Surrogate-model predictions

| Compound | System | Theory | Result |
|---|---|---|---|
| 4H-SiC | complex formed by a Mn interstitial and an O-for-C substitution | ML-hybrid DFT (HSE06) | binding energy (energy released on pairing) for n-type limit, EF = Ec 1.75 eV |
| rhombohedral LaAlO3 | complex formed by a C interstitial and a C-for-La substitution | estimated hybrid DFT (HSE06) | binding energy (energy released on pairing) for (C_La-C_i)⁺ formed from C_La⁺ + C_i⁰ 3.6 eV |